{"formula": "La2ScIn", "sg": "P4/mmm", "xc": "ML-r²SCAN", "bulk modulus B_0 [GPa]": 42.3}